scandium copper antimonide ScCuSb in No. 12
functional: ML-r2SCAN
luminous transmittance T$_{lum}$ for a 10 nm thin film: 23.9 %

Sr$_6$Ta$_5$Zn$_4$Mo$_4$Pt$_6$ in No. 122
functional: ML-r2SCAN
luminous transmittance T$_{lum}$ for a 10 nm thin film: 22.1 %

vanadium molybdenum nitride V$_2$MoN$_6$ in No. 12
functional: ML-r2SCAN+rVV10
luminous transmittance T$_{lum}$ for a 10 nm thin film: 24.6 %

Zr$_2$Ni$_2$Ca intermetallic in No. 71
functional: ML-r2SCAN
luminous transmittance T$_{lum}$ for a 10 nm thin film: 25.6 %

LaMo$_8$Zn$_4$ intermetallic in No. 139
functional: ML-r2SCAN
luminous transmittance T$_{lum}$ for a 10 nm thin film: 14.0 %

NbZrMoPd intermetallic in No. 99
functional: ML-r2SCAN
luminous transmittance T$_{lum}$ for a 10 nm thin film: 14.6 %

Ce4Ag7S6O in Fm-3m
functional: ML-r2SCAN
luminous transmittance T$_{lum}$ for a 10 nm thin film: 61.7 %

SrRhSn5 in P4/mmm
functional: ML-r2SCAN
luminous transmittance T$_{lum}$ for a 10 nm thin film: 17.5 %